compound; space group; method; estimated direct gap E_g^dir [eV]
Sr3Ca3Co6Te2W2O24; P-1; ML-HSE06; 3.37
Ru8O13Se3; P42/m, No. 84; ML-HSE06; 1.40
RhGa6In29N36; C2/m, No. 12; ML-PBEsol; 0.13
C17H21NO; P-1, No. 2; ML-r2SCAN+rVV10; 3.65
MgSb2Se4; R-3m, No. 166; ML-r2SCAN+rVV10; 0.71
K2NaTiHC3O5; C2/c, No. 15; ML-r2SCAN; 2.85
RbHg3Br7; C2/m; ML-HSE06; 2.96
RbInSi2N4; Pc; ML-HSE06; 3.57